Estimates, from a fitted model

Columns: ML-estimated melting point [kelvin]; ML-estimated enthalpy of formation [eV/atom]; ML-estimated coefficient of thermal conductivity [W/(cm K)]; ML-estimated average volume per atom [Å³]; ML-estimated incompressibility [gigapascals]
Pr26Sb9O8 1800, -1.78, 0.081, 25.0, 78
LiSmIn2Te5 1100, -0.89, 0.0073, 30.9, 30
EuMgAsS4 1100, -1.27, 0.0132, 23.1, 42
CsAg2Cl3 600, -1.19, 0.00194, 28.8, 16
Hf9Se11 2000, -1.36, 0.053, 21.2, 90
Ga4SiO8 1900, -2.46, 0.078, 10.56, 180
CsZnF3 990, -2.86, 0.0201, 17.15, 43
La2S3O12 1100, -2.43, 0.0261, 13.88, 57
NbGa2 1600, -0.32, 0.157, 16.36, 130
AgAl0.87Ga0.13Se2 1200, -0.70, 0.0061, 24.0, 56
Si7Mo6Ni16 1600, -0.45, 0.054, 11.86, 230
Lu26In9Rh8 [P4/mbm, #127] 1400, -0.68, 0.086, 23.9, 76
ScBr3 1000, -1.99, 0.0170, 30.5, 15
BaGa 1000, -0.44, 0.0411, 33.1, 28
GdB5 3000, -0.52, 0.342, 10.13, 170
Ca2B2GeO7 1700, -2.90, 0.058, 10.48, 140
ZrMnGe 1900, -0.68, 0.059, 16.56, 130
K3LaCl6 940, -2.43, 0.0104, 32.2, 17
YNaGe 1500, -0.64, 0.0204, 24.2, 51
Pt2I9Cl 560, -0.20, 0.0090, 36.1, 16
Rh7C3 [Pbca, #61] 1600, 0.02, 0.174, 11.73, 240
LiAlF4 990, -3.72, 0.070, 10.34, 77
K3Sb3W2Se10 860, -0.61, 0.0070, 29.3, 19
CoAg2Cl4 [R-3] 650, -0.81, 0.0056, 22.2, 28
AgYbCl4 [P-42c] 820, -1.87, 0.0074, 25.3, 28
Li3TbBr6 830, -1.96, 0.0062, 25.9, 21
Rb3GdBr6 [Fm-3m, #225] 990, -2.10, 0.0073, 39.5, 15
Rb2SeBr6 880, -1.03, 0.0056, 32.4, 16
CuIn2Se3Br 1100, -0.63, 0.0143, 27.0, 31
HoAl2CuPd4 1500, -0.84, 0.306, 15.57, 140
EuHoO3 2500, -3.73, 0.0406, 14.24, 150
K3Si4O 980, -0.58, 0.0157, 25.8, 26